Estimates for ideal, clean interfaces

{"formula": "P6/mmm YB2(11-20) on Pnnm RuP2(101)", "xc": "estimated r2SCAN+rVV10", "remark": "this method failed a lab check: work of separation", "W_sep [J m-2]": 3.06}
{"formula": "TbHg(111) [Pm-3m] covered by Ni3N(0001) [P6_322]", "xc": "estimated r2SCAN+rVV10", "W_sep [J m-2]": 3.59}
{"formula": "Ti3Ge(101) [I-4] covered by Pd4S(100) [P-42_1c]", "xc": "estimated r2SCAN+rVV10", "W_sep [J m-2]": 4.56}
{"formula": "TiAl(101)/Mo-terminated SrMoO3(001) interface", "xc": "estimated r2SCAN+rVV10", "remark": "this method has passed no lab check, and failed one on pairs that react", "W_sep [J m-2]": 3.07}
{"formula": "Co(0001) [P6_3/mmc] covered by ScNi2(100) [Fd-3m]", "xc": "estimated r2SCAN+rVV10", "W_sep [J m-2]": 3.73}
{"formula": "P42/mnm IrO2(101) on P21212 Pd7Se4(010)", "xc": "estimated r2SCAN+rVV10", "W_sep [J m-2]": 1.67}
{"formula": "ScNiBi(100) [F-43m] covered by KPrS2(10-14) [R-3m]", "xc": "estimated r2SCAN+rVV10", "W_sep [J m-2]": 1.18}
{"formula": "LiB3O5(100) [Pna2_1] covered by Ir2Si(010) [Pnma]", "xc": "estimated r2SCAN+rVV10", "remark": "this method failed a lab check: work of separation", "W_sep [J m-2]": 0.71}
{"formula": "LaAlO3(11-20) [R-3c] covered by Ra(110) [Im-3m]", "xc": "estimated r2SCAN+rVV10", "remark": "this method failed a lab check: work of separation", "W_sep [J m-2]": 0.89}
{"formula": "P42/nmc ZrO2(101) on P63mc AlN(0001)A", "xc": "estimated r2SCAN+rVV10", "W_sep [J m-2]": 2.86}
{"formula": "R-3m RbSmS2(10-14) on Pnma P2O5(100)", "xc": "estimated r2SCAN+rVV10", "W_sep [J m-2]": 0.32}
{"formula": "AgMg(110)/Ru-terminated RuSi(111) interface", "xc": "estimated r2SCAN+rVV10", "remark": "this method has passed no lab check, and failed one on pairs that react", "W_sep [J m-2]": 2.66}
{"formula": "C2/c Y2MoO6(110) on P63/mmc MoTe2(0001)", "xc": "estimated r2SCAN+rVV10", "W_sep [J m-2]": 0.23}
{"formula": "Pd(111)/Li2O(110) interface", "xc": "estimated r2SCAN+rVV10", "remark": "this method failed a lab check: a work of adhesion's change between two substrates", "W_sep [J m-2]": 1.39}
{"formula": "CsN3(112) [I4/mcm] covered by W(100) [Im-3m]", "xc": "estimated r2SCAN+rVV10", "remark": "this method failed a lab check: work of separation", "W_sep [J m-2]": 1.42}
{"formula": "Pnma ZrGe(010) on Fm-3m DyH2(110)", "xc": "estimated r2SCAN+rVV10", "W_sep [J m-2]": 2}